Surrogate-model predictions

formula; symmetry; system; method; remark; result
α-quartz SiO2; P3221; Sn on Si's site next to a vacancy of Si; surrogate HSE06; shallow levels aren't counted; -2/-4 transition level relative to the CBM (downward) 2.06 eV
HfZrO4; Pc; Zn on Hf's site next to interstitial Hf, an ordered alloy; surrogate HSE06; shallow levels aren't counted; -1/-2 transition level relative to the CBM (downward) 0.79 eV
monoclinic HfO2; -; substitutional Ag on the Hf site paired with a vacant O site at nearest-neighbour distance; ML-estimated HSE06; shallow levels aren't counted; ε(+1/0) measured down from the conduction band edge 4.45 eV
B1 MgO; -; interstitial Fe next to interstitial K; estimated HSE06; shallow levels aren't counted; +4/+3 transition level relative to the CBM (downward) 5.56 eV
θ-Al2O3; C2/m; one Sc atom in place of a host Al atom as a nearest neighbour of the Fe-on-Al substitution; ML-predicted HSE06; shallow levels aren't counted; transition level below conduction band (+2/+1) 6.44 eV
ZrSiO4; I41/amd; Cd substituting for Zr immediately neighbouring a single H interstitial; estimated HSE06; shallow levels aren't counted; charge transition level (0/-1) below the conduction band minimum 5.62 eV
zinc-blende AlAs; -; first-neighbour pair formed by a single K interstitial and the F_i defect; ML-estimated HSE06; shallow levels aren't counted; depth of the +2/0 level below the CBM 1.88 eV
silicon; -; pair made of silver at a substitutional site and a vanadium interstitial; ML-predicted HSE06; shallow levels aren't counted; (0/-) acceptor level below the conduction band 0.22 eV
zinc-blende GaP; -; Sr occupying one Ga site as a nearest neighbour of Cl at a site normally held by P; surrogate HSE06; shallow levels aren't counted; CBM-referenced depth of ε(+1/0) 0.43 eV
cubic CaF2; -; one Cr atom in an interstitial position paired with Si substituting for Ca at nearest-neighbour distance; surrogate HSE06; shallow levels aren't counted; ε(-1/-2) measured down from the conduction band edge 1.07 eV
zinc-blende InP; -; As_In-F_i pair; surrogate HSE06; shallow levels aren't counted; transition level below conduction band (+1/0) 0.33 eV